Machine-learning estimates, not calculations

garnet Y3Al5O12, Sc_i diffusion, q=+3
functional: ML-r2SCAN
migration barrier: 1.27 eV

fcc aluminum, vacancy-mediated I diffusion on the Al sublattice
functional: ML-estimated r2SCAN
migration barrier: 1.09 eV

rock-salt tantalum monocarbide, vacancy-mediated Si diffusion on the Ta sublattice
functional: ML-estimated r2SCAN
migration barrier: 4.49 eV

zinc-blende ZnTe, Zr_i diffusion, q=+1
functional: surrogate HSE06
migration barrier: 1.72 eV

ZrSiO4 (I41/amd), Ga migration by the interstitial mechanism, zircon-type, charge -1
functional: ML-estimated r2SCAN
migration barrier: 0.38 eV

diamond-cubic germanium, vacancy-mediated Sb diffusion on the Ge sublattice, q=-1
functional: surrogate HSE06
migration barrier: 0.94 eV

SnO2 (P42/mnm), Pd migration by the interstitial mechanism, rutile, charge 0
functional: surrogate HSE06
migration barrier: 0.31 eV

bulk 2H-molybdenum disulphide, Bi_i diffusion, q=-1
functional: ML-predicted HSE06
migration barrier: 1.16 eV